CuH13C11N5O5 [P3m1, trigonal] by ML-r2SCAN+rVV10 => electron density of states mass 14.4 m_e